Machine-learning estimates, not calculations

| formula | functional | remark | ideal work of separation (W<sub>sep</sub>) [J/m2] |
|---|---|---|---|
| Pm-3m LaPb3(110) on C2/m SrBi2O4(100) | ML-estimated r2SCAN+rVV10 | this method failed a lab check: work of separation | 0.74 |
| Fd-3m LaMg2(110) on R-3m KSmS2(10-14) | ML-estimated r2SCAN+rVV10 | this method failed a lab check: work of separation | 1.05 |
| R-3m LiRhO2(10-14) on Fd-3m ZnGa2O4(100) | ML-estimated r2SCAN+rVV10 | - | 1.58 |
| monoclinic Ni<sub>3</sub>Sn<sub>4</sub>(100)/orthorhombic CdP<sub>2</sub>(010) | ML-estimated r2SCAN+rVV10 | this method failed a lab check: work of separation | 1.42 |
| cubic Mo<sub>3</sub>Ge(100)/β-CdUO<sub>4</sub>(010) | ML-estimated r2SCAN+rVV10 | this method failed a lab check: work of separation | 2.06 |
| monoclinic CoGe(001)/face-centered cubic Al(100) | ML-estimated r2SCAN+rVV10 | - | 3.53 |
| 3R-CuCrO<sub>2</sub>(1-102)/cubic CdS(110) | ML-estimated r2SCAN+rVV10 | - | 0.69 |
| I41md NbAs(101) on Pnnm FeAs2(001) | ML-estimated r2SCAN+rVV10 | this method failed a lab check: work of separation | 2.67 |